These calculated values have been blurred a little, so none is exact

[approximate HSE06] hexagonal lanthanum oxide, germanium atom occupying a lanthanum lattice site: (-/3-) thermodynamic transition level above the valence band edge = 4.5 eV
[approximate HSE06] cubic CaF2 (calcium fluoride) [Fm-3m], sodium atom occupying a calcium lattice site adjacent to a calcium monovacancy (remark: Na_Ca–v_Ca(-3) may not be converged): binding energy of the complex (Na_Ca (q = -1) + V_Ca (q = -2) -> (Na_Ca-V_Ca) (q = -3), positive if bound) = -1.42 eV
[approximate r2SCAN] orthorhombic disilicon dinitride oxide, interstitial beryllium diffusion, q=+2: migration barrier Em in the [0 0 1] direction = 0.8 eV
[approximate HSE06] alpha-quartz silica [P3221], germanium atom occupying a silicon lattice site adjacent to an oxygen monovacancy: binding energy of the complex (EF at midgap, positive if bound) = 1.39 eV